Machine-learning estimates for possibly hypothetical materials (not simulated directly).

We ran ML-r2SCAN with HSE06's shift on a-Si–Zr–Y–O (15.7 at.% Si, 10.4 at.% Zr, 8.7 at.% Y and 65.2 at.% O) (remark: a learned potential made the glass; this method failed a lab check) and found that its predicted Tauc optical gap is 5.67 eV.
We ran ML-DFT-PBEsol on Ti<sub>3</sub>MnAlCo<sub>2</sub>C<sub>3</sub> in P4/mmm and found that its electrical resistivity at 300 K is 39.4 micro-ohm cm.
We ran ML-r2SCAN+U on SrCo2(AsO4)2 in P21/c and found that its effective mass of electrons is 0.50 mₑ.
When Ge2Se5 in C2 is calculated with ML-r2SCAN+rVV10, the predicted electronic band gap is 1.52 eV.
When the Zn<sub>0.375</sub>Cd<sub>0.625</sub>S/Si<sub>0.875</sub>Ge<sub>0.09375</sub>Sn<sub>0.03125</sub> heterojunction (substrate: Si<sub>0.6875</sub>Ge<sub>0.3125</sub>(001)) is calculated with ML-HSE06 with spin–orbit coupling (remark: this method failed a lab check), the barrier height for holes going from Zn<sub>0.375</sub>Cd<sub>0.625</sub>S to Si<sub>0.875</sub>Ge<sub>0.09375</sub>Sn<sub>0.03125</sub> is -1.29 eV.
We ran ML-r2SCAN+rVV10 with HSE06 band edges on a film of scandium chloride (0001) on magnesium bismuthate (101) and found that its barrier height for holes going from ScCl<sub>3</sub> to Bi<sub>2</sub>MgO<sub>6</sub> is -1.03 eV.
We ran ML-r2SCAN with HSE06 band edges on W on Ta's site in Ta2O5 in C2/c (remark: further charges may be stable) and found that its acceptor level (0/-) above E<sub>v</sub> is 4.05 eV.
We ran an ML model of the study of adsorption in HSE06 (starting from r2SCAN's structures) on the (1 0 0) surface of La<sub>5</sub>IrSi<sub>2</sub> in Pnma and found that its HSE06 adsorption energy of H is -0.89 eV.